Surrogate-model predictions

compound & space group & system & method & remark & result \\
\hline
theta-aluminum(III) oxide & - & Lu$_{\mathrm{Al}}$–V$_{\mathrm{O}}$ pair & ML-estimated hybrid DFT (HSE06) & - & binding energy E$_b$ (isolated defects minus complex) for E$_F$ at the VBM 0.38 eV \\
CaF2 & Fm-3m & S migration by the interstitial mechanism, fluorite-type, charge 0 & estimated DFT (r2SCAN) & - & migration barrier 0.62 eV \\
α-quartz silicon(IV) oxide & P3$_2$21, no. 154 & C$_{\mathrm{O}}$–V$_{\mathrm{Si}}$ pair & estimated hybrid DFT (HSE06) & - & binding energy E$_b$ (isolated defects minus complex) for C$_{\mathrm{O}}^{×}$ + V$_{\mathrm{Si}}$′′ → (C$_{\mathrm{O}}$-V$_{\mathrm{Si}}$)′′ 5.29 eV \\
bixbyite yttrium sesquioxide & - & diffusion of interstitial nitrogen, 1+ charge state & ML-predicted DFT (r2SCAN) & - & migration barrier 1.59 eV \\
2H-moly disulfide & - & Nb$_{\mathrm{Mo}}$–V$_{\mathrm{Mo}}$ pair & estimated hybrid DFT (HSE06) & - & binding energy E$_b$ (isolated defects minus complex) for Nb$_{\mathrm{Mo}}$′ + V$_{\mathrm{Mo}}^{×}$ + h⁺ → (Nb$_{\mathrm{Mo}}$-V$_{\mathrm{Mo}}$)$^{×}$ 0.34 eV \\
cubic gallium monoarsenide & - & Lu$_{\mathrm{Ga}}$–W$_{\mathrm{Ga}}$ pair & ML-predicted hybrid DFT (HSE06) & shallow levels aren't counted & transition level ε(+/2+) measured from the VBM 0.38 eV \\
4H-carborundum & - & Se$_{\mathrm{Si}}$–O$_{\mathrm{i}}$ pair & ML-predicted hybrid DFT (HSE06) & - & binding energy E$_b$ (isolated defects minus complex) for Se$_{\mathrm{Si}}^{×}$ + O$_{\mathrm{i}}^{×}$ → (Se$_{\mathrm{Si}}$-O$_{\mathrm{i}}$)$^{×}$ 1.87 eV \\
cubic diindium trioxide & - & Cl$_{\mathrm{i}}$–Cr$_{\mathrm{i}}$ pair & ML-estimated hybrid DFT (HSE06) & shallow levels aren't counted & transition level ε(3+/4+) measured down from the CBM 1.69 eV \\
diamond-cubic germanium & Fd$\bar{3}$m, no. 227 & Zn$_{\mathrm{Ge}}$–Ni$_{\mathrm{i}}$ pair & ML-predicted hybrid DFT (HSE06) & shallow levels aren't counted & transition level ε(2-/-) measured from the VBM 0.52 eV \\
wurtzite BeO & P63mc & Li on Be's site next to Mg on Be's site & surrogate hybrid DFT (HSE06) & - & binding energy E$_b$ (isolated defects minus complex) for Li$_{\mathrm{Be}}^{×}$ + Mg$_{\mathrm{Be}}^{×}$ → (Li$_{\mathrm{Be}}$-Mg$_{\mathrm{Be}}$)$^{×}$ 0.35 eV \\
monoclinic hafnium(IV) oxide & - & diffusion of interstitial iodine, 1- charge state & ML-predicted DFT (r2SCAN) & - & migration barrier 1.75 eV \\
sphalerite zinc telluride & - & Ni$_{\mathrm{Zn}}$–Y$_{\mathrm{Zn}}$ pair & ML-predicted hybrid DFT (HSE06) & shallow levels aren't counted & transition level ε(0/+) measured from the VBM 0.87 eV \\
ordered Hf$_{0.5}$Zr$_{0.5}$O$_2$ & Pc, no. 7 & In$_{\mathrm{Zr}}$–V$_{\mathrm{Zr}}$ pair, an ordered alloy & estimated hybrid DFT (HSE06) & - & binding energy E$_b$ (isolated defects minus complex) for neutral defects 0.83 eV \\
cuprite red copper oxide & - & Na$_{\mathrm{Cu}}$–Si$_{\mathrm{O}}$ pair & ML-predicted hybrid DFT (HSE06) & shallow levels aren't counted & transition level ε(0/+) measured down from the CBM 1.64 eV \\
wurtzite aluminium nitride & - & B$_{\mathrm{Al}}$–Ta$_{\mathrm{Al}}$ pair & ML-predicted hybrid DFT (HSE06) & shallow levels aren't counted & transition level ε(0/+) measured from the VBM 4.23 eV \\
monoclinic zirconium(IV) oxide & - & Al$_{\mathrm{Zr}}$–Fe$_{\mathrm{i}}$ pair & estimated hybrid DFT (HSE06) & - & binding energy E$_b$ (isolated defects minus complex) for Al$_{\mathrm{Zr}}$′ + Fe$_{\mathrm{i}}^{•}$ → (Al$_{\mathrm{Zr}}$-Fe$_{\mathrm{i}}$)$^{×}$ 0.95 eV \\
rutile tin(IV) oxide & P4$_2$/mnm, no. 136 & Lu$_{\mathrm{Sn}}$–V$_{\mathrm{O}}$ pair & surrogate hybrid DFT (HSE06) & shallow levels aren't counted & transition level ε(+/2+) measured from the VBM 0.08 eV \\
diamond-cubic elemental silicon & - & V$_{\mathrm{Si}}$-mediated Be$_{\mathrm{Si}}$ diffusion, neutral charge state & surrogate DFT (r2SCAN) & - & migration barrier 1.77 eV \\
zinc-blende Si$_{0.5}$Ge$_{0.5}$ & - & Au$_{\mathrm{Ge}}$–Mn$_{\mathrm{i}}$ pair, an ordered alloy & ML-estimated hybrid DFT (HSE06) & - & binding energy E$_b$ (isolated defects minus complex) for Au$_{\mathrm{Ge}}^{×}$ + Mn$_{\mathrm{i}}^{•}$ → (Au$_{\mathrm{Ge}}$-Mn$_{\mathrm{i}}$)$^{•}$ 1.26 eV \\
β-Si3N4 & P63/m & Sr on Si's site next to Zn on Si's site & ML-predicted hybrid DFT (HSE06) & shallow levels aren't counted & transition level ε(2-/-) measured from the VBM 1.75 eV \\
cubic scandium sesquioxide & Ia$\bar{3}$, no. 206 & V$_{\mathrm{O}}$–Cr$_{\mathrm{i}}$ pair & estimated hybrid DFT (HSE06) & shallow levels aren't counted & transition level ε(+/2+) measured from the VBM 3.51 eV \\
monoclinic gallium sesquioxide & - & Ge$_{\mathrm{Ga}}$–Na$_{\mathrm{Ga}}$ pair & ML-predicted hybrid DFT (HSE06) & - & binding energy E$_b$ (isolated defects minus complex) for neutral defects 3.69 eV \\
carbon & Fd$\bar{3}$m, no. 227 & Sn$_{\mathrm{C}}$–O$_{\mathrm{i}}$ pair & ML-hybrid DFT (HSE06) & - & binding energy E$_b$ (isolated defects minus complex) for neutral defects 0.55 eV \\
zinc-blende ZnSe & F$\bar{4}$3m, no. 216 & Li$_{\mathrm{Zn}}$–Ta$_{\mathrm{Zn}}$ pair & ML-estimated hybrid DFT (HSE06) & - & binding energy E$_b$ (isolated defects minus complex) for Li$_{\mathrm{Zn}}$′ + Ta$_{\mathrm{Zn}}^{•}$ → (Li$_{\mathrm{Zn}}$-Ta$_{\mathrm{Zn}}$)$^{×}$ 0.44 eV \\
alpha-quartz germanium(IV) oxide & P3$_1$21, no. 152 & Ca$_{\mathrm{Ge}}$–P$_{\mathrm{O}}$ pair & ML-predicted hybrid DFT (HSE06) & shallow levels aren't counted & transition level ε(2-/-) measured from the VBM 4.63 eV \\
alpha-tin(II) oxide & P4/nmm, no. 129 & K$_{\mathrm{Sn}}$–S$_{\mathrm{O}}$ pair & estimated hybrid DFT (HSE06) & - & binding energy E$_b$ (isolated defects minus complex) for K$_{\mathrm{Sn}}$′ + S$_{\mathrm{O}}^{×}$ + h⁺ → (K$_{\mathrm{Sn}}$-S$_{\mathrm{O}}$)$^{×}$ 0.28 eV \\
2H-tungsten(IV) sulfide & P6$_3$/mmc, no. 194 & Hf$_{\mathrm{W}}$–Y$_{\mathrm{W}}$ pair & estimated hybrid DFT (HSE06) & - & binding energy E$_b$ (isolated defects minus complex) for E$_F$ at midgap -0.32 eV \\
zincite (zinc monoxide) & - & H$_{\mathrm{i}}$–Li$_{\mathrm{i}}$ pair & surrogate hybrid DFT (HSE06) & - & binding energy E$_b$ (isolated defects minus complex) for neutral defects -0.32 eV \\
rutile titanium(IV) oxide & - & V$_{\mathrm{Ti}}$-mediated Ni$_{\mathrm{Ti}}$ diffusion, 2- charge state & ML-DFT (r2SCAN) & - & migration barrier 1.85 eV \\
hexagonal La2O3 & P-3m1 & C on La's site next to F on O's site & ML-hybrid DFT (HSE06) & - & binding energy E$_b$ (isolated defects minus complex) for C$_{\mathrm{La}}^{••}$ + F$_{\mathrm{O}}^{•}$ → (C$_{\mathrm{La}}$-F$_{\mathrm{O}}$)$^{•••}$ 0.32 eV \\
rock-salt titanium(IV) carbide & - & V$_{\mathrm{C}}$-mediated In$_{\mathrm{C}}$ diffusion & estimated DFT (r2SCAN) & - & migration barrier 5.75 eV \\
c-boron nitride & - & O$_{\mathrm{N}}$–Sc$_{\mathrm{B}}$ pair & estimated hybrid DFT (HSE06) & - & binding energy E$_b$ (isolated defects minus complex) for E$_F$ at the CBM 2.14 eV \\